# Output of a DFT surrogate for possibly hypothetical materials (not calculations)

When one copper and one palladium atom with their lattice sites swapped in rhombohedral Cu15Pd2Er2 (space group R-3m, rhombohedral) (charge: 0) is calculated with ML-DFT (r2SCAN), the energy required to interchange two atoms on nearby lattice sites is -0.02 eV.
We ran ML-DFT (r2SCAN) on one magnesium and one lithium atom with their lattice sites swapped in orthorhombic MgLi5 (space group Amm2, orthorhombic) (charge: 0) and found that its energy required to interchange two atoms on nearby lattice sites is -0.08 eV.
We ran ML-DFT (r2SCAN) on one hafnium and one zinc atom with their lattice sites swapped in tetragonal HfZn2O4 (space group P4322, tetragonal) (charge: 0) and found that its energy required to interchange two atoms on nearby lattice sites is 0.69 eV.
We ran ML-DFT (r2SCAN) on Rh and Cr on each other's sites in CrRh7 (space group Fm-3m) (charge: 0) and found that its energy required to interchange two atoms on nearby lattice sites is 0.19 eV.